Wherever a method is named below, the value is a machine-learned estimate of what it would give, not a calculation or measurement. Some random noise has been added.

Estimated r2SCAN solute segregation energy (energy with the dopant at its preferred interface site less that with it in the semiconductor) for an extra Nb atom between lattice sites sitting between the HfSi2 film and the SiGe(001) surface (remark: an idealized interface): about -2.77 eV.
Method: estimated HSE06; property: pair binding energy (neutral charge states, negative if unbound); structure: a single vanadium interstitial and the Sb_O substitutional defect on neighbouring sites in Al2O3 (R-3c); value: about 4.4 eV.
Q: What is the estimated r2SCAN dopant segregation energy (best interface site relative to the semiconductor interior, negative if the interface is preferred) for a single H interstitial where TaC meets Si(110) (remark: an idealized interface)? A: -1.6 eV.
Q: What is the estimated HSE06 neutral-state binding energy for a defect pair in monolayer WS2 with Sb occupying one S site next to the Br-on-S substitution? A: 1.8 eV.
According to estimated HSE06, the binding energy (drop in energy from two distant neutral defects to one neutral pair) for one Ag atom in an interstitial position in the first coordination shell of interstitial Sc in Al2O3 (R-3c) equals 0.45 eV.
The estimated r2SCAN+rVV10 result for the relaxed work of separation (cost per unit area of detaching the film, with the impurity on the more favourable face) of the TiN(001)/TiO2(100) (rutile structure) interface with N at a dose of 1.2e15 cm^-2 (remark: this method failed a lab check: a work of adhesion's change between two substrates) is about 0.5 J/m2.
The association energy (energy released on pairing, with all species neutral) for interstitial Cl and a single vanadium interstitial in adjacent positions in the In2O3 (Ia-3) lattice, according to estimated HSE06, is 3.7 eV.
With the estimated r2SCAN functional, the segregation energy (energy change on moving the dopant from inside the semiconductor to its most stable interface site) for the Se-on-Si substitution at the junction of V3Si and Si(110) (remark: an idealized interface) works out to -1.6 eV.
